Estimates, from a fitted model

For each compound: ML-estimated thermal conductivity [W/(m K)]; ML-estimated α_L [10⁻⁶/K]; ML-estimated atomic volume [Å³/atom]; ML-estimated melting point [K]; ML-estimated Debye temperature [kelvin]
Cs2H6GaO6 0.98 24.0 13.25 710 247
SbI5 0.486 36.3 44.0 424 98.6
Rb$_3$Y$_5$Mo$_2$W$_6$O$_{31}$ 2.49 9.4 13.28 1624 338
HfC0.738O0.082 27.9 7.1 13.39 3432 456
CuCo$_{0.92}$Sn$_{1.08}$S$_4$ 1.93 12.0 18.51 1108 315
Zn$_3$Ni$_2$Ge$_7$ 26.6 15.6 16.27 790 326
Re$_3$Se$_4$O 2.57 11.8 19.81 1332 206
monoclinic Ba$_3$Ge$_2$P$_4$ (C2/c) 1.71 11.7 28.6 1454 264
Zr$_2$PdSe$_6$ 5.3 11.7 23.2 1390 202
Lu2Se11Ge4 1.25 11.2 26.1 1078 192
ZrC0.8O0.2 33.0 7.8 12.83 3460 654
LiNd(TeO$_4$)$_2$ 2.60 10.9 12.93 1469 386
Ba$_{0.7}$Pb$_{0.3}$Se 0.74 15.6 33.0 1557 184
RuO$_{0.0576}$S$_{1.8624}$ 15.9 7.3 14.60 1844 538
MnPTe3 3.39 13.1 28.6 934 161
ScGeS3 3.33 10.6 21.7 1325 282
Ba$_4$PtZr$_3$O$_{12}$ 2.97 8.0 14.40 2427 467
Rb2NaBiBr6 0.355 33.1 35.9 839 139
TbZnSb 12.0 14.3 23.4 1679 271
Li$_2$Zr$_{0.92}$Ti$_{0.08}$TeO$_6$ 4.02 11.9 10.62 1637 580
LaScSeO$_2$ 4.49 9.9 17.58 2108 357
As$_7$O$_{13}$ 3.00 26.9 14.22 648 277
La$_2$Sn$_2$S$_7$ 1.02 12.7 23.0 1390 287
rhombohedral Mn$_{0.776}$Ti$_{0.194}$Fe$_{0.02}$Mg$_{0.005}$CO$_3$ (R$\bar{3}$c) 3.53 11.2 10.58 1200 499